Estimated by a model fitted to DFT

compound & method & remark & ideal work of separation [J/m2] \\
\hline
hexagonal Be(10$\bar{1}$0) on orthorhombic NiGe(001) & ML-predicted r²SCAN+rVV10 & - & 2.41 \\
cubic HfB$_{12}$(111) on rhombohedral LaAlO$_{3}$(0001) & ML-predicted r²SCAN+rVV10 & this method failed a lab check: work of separation & 1.51 \\
cubic Cu(100) on cubic LaMg$_{2}$(100) & ML-predicted r²SCAN+rVV10 & - & 2.45 \\
tetragonal BaHBr(001) on orthorhombic BeO$_{2}$H$_{2}$(001) & ML-predicted r²SCAN+rVV10 & - & 0.6 \\
cubic LaB$_{6}$(111) on rhombohedral Sb(0001) & ML-predicted r²SCAN+rVV10 & - & 0.59 \\
cubic PtAl(100) on orthorhombic BaCl$_{2}$(100) & ML-predicted r²SCAN+rVV10 & this method failed a lab check: work of separation & 0.63 \\
R-3 Mo3Te4(01-12) on Fm-3m Rb2PbCl6(110) & ML-predicted r²SCAN+rVV10 & this method failed a lab check: work of separation & 0.67 \\
orthorhombic Ru$_{5}$Si$_{3}$(100) on cubic Ir(100) & ML-predicted r²SCAN+rVV10 & - & 5.42 \\
cubic SnF$_{3}$(111) on trigonal Mg$_{3}$Sb$_{2}$(0001) & ML-predicted r²SCAN+rVV10 & - & 1.17 \\
Sr(111)/W$_{5}$Si$_{3}$(101) interface & ML-predicted r²SCAN+rVV10 & this method has passed no lab check, and failed one on pairs that react & 2.28 \\
Fd-3m LaNi2(110) on Fm-3m Mg2Ge(110) & ML-predicted r²SCAN+rVV10 & this method failed a lab check: work of separation & 2.12 \\
cubic LaNi$_{2}$(111) on cubic CoSi$_{2}$(111) & ML-predicted r²SCAN+rVV10 & - & 3.05 \\
Fm-3m LaTe(100) on Pm-3m FeNi3(100) & ML-predicted r²SCAN+rVV10 & - & 2.15 \\
I4/mmm VNi3(101) on F-43m SiGe(110) & ML-predicted r²SCAN+rVV10 & this method failed a lab check: work of separation & 4.5 \\
R-3m YOF(0001) on F-43m SiC(110) & ML-predicted r²SCAN+rVV10 & - & 1.09 \\
cubic ZnTe(100) on rhombohedral LaAlO$_{3}$(01$\bar{1}$2) & ML-predicted r²SCAN+rVV10 & - & 0.85 \\